Calculated results with some random noise added

{"compound": "Hf0.5Zr0.5O2 in hafnia's polar orthorhombic form, with Hf and Zr in alternate (001) planes", "system": "La_Hf substitutional defect and Al at a site normally held by Hf on neighbouring sites", "method": "approximate HSE06", "remark": "the host may rearrange around Al_Hf–La_Hf(+2); the host may rearrange around Al_Hf(+1); the host may rearrange around La_Hf(+1)", "binding energy (positive if they attract) (Al_Hf(+1) + La_Hf(+1) → Al_Hf–La_Hf(+2)) [eV]": 1.76}
{"compound": "wurtzite AlN", "system": "Hf-on-Al substitution and substitutional Ca on the Al site on neighbouring sites", "method": "approximate HSE06", "complex binding energy for total charge +1 [eV]": 0.27}
{"compound": "monoclinic ZrO2", "system": "strontium at a zirconium site", "method": "approximate HSE06", "remark": "the host may rearrange around Sr_Zr(+2); the host may rearrange around Sr_Zr(0)", "+2/0 level, VBM-referenced [eV]": 0.77}
{"compound": "4H-carborundum", "system": "Si-site Ga neighboring Si-site vanadium", "method": "approximate HSE06", "trap level Et − Ev (0/−1) [eV]": 1.77}
{"compound": "β-Si3N4", "system": "Si occupying one N site adjacent to the Ti_Si substitutional defect", "method": "approximate HSE06", "energy of the +3/+2 transition above the valence band top [eV]": 1.35}
{"compound": "β-Ga2O3", "space_group": "C2/m", "system": "Li on the Ga site paired with a H atom at an interstitial site", "method": "approximate HSE06", "remark": "the host may rearrange around Li_Ga–H_i(+2)", "defect-pair binding energy for Li_Ga(+1) + H_i(+1) → Li_Ga–H_i(+2) [eV]": 0.39}
{"compound": "monoclinic HfO2", "system": "N_O-V_O pair", "method": "approximate HSE06", "fixed-charge binding energy for N_O(-1) + v_O(+2) → N_O–v_O(+1) [eV]": 0.87}
{"compound": "α-Al2O3", "system": "1NN complex of the Ti-on-Al substitution with one Zn atom in place of a host Al atom", "method": "approximate HSE06", "energy released by the reaction Ti_Al(0) + Zn_Al(-1) → Ti_Al–Zn_Al(-1) [eV]": 0.21}
{"compound": "zinc-blende ZnS", "system": "Zn monovacancy and a vacant Zn site on neighbouring sites", "method": "approximate HSE06", "remark": "v_Zn–v_Zn(-4) is lower with its parts further apart; v_Zn–v_Zn(-4) may not be converged; v_Zn–v_Zn can rearrange into a lower defect", "stabilization energy of the pair in v_Zn(-2) + v_Zn(-2) → v_Zn–v_Zn(-4) [eV]": -1.45}
{"compound": "HfSiO4", "space_group": "I41/amd", "system": "first-neighbour pair formed by Si on the Hf sublattice and a single Si atom replacing Hf", "method": "approximate HSE06", "+2/+1 level, VBM-referenced [eV]": 0.74}
{"compound": "2H-WS2", "system": "one Mo atom in place of a host W atom directly beside O on the S sublattice", "method": "approximate HSE06", "pair binding energy for a Fermi level at mid-gap [eV]": 0.08}
{"compound": "Y2O3", "space_group": "Ia-3", "system": "S migration by the interstitial mechanism, bixbyite, charge +2", "method": "approximate HSE06", "diffusion barrier (in all three dimensions) [eV]": 1.25}